Machine-learning estimates, not calculations

TiSi₂(021) [Cmcm]/hexagonal Tb(10-10) stack; ML-predicted r2SCAN+rVV10; separation work 3.22 J m⁻²